These calculated values have been blurred a little, so none is exact

At the approximate r²SCAN level, tellurium-vacancy-assisted migration of tellurium-site selenium in zinc telluride (q = +2) shows a 3D migration barrier of 2 eV.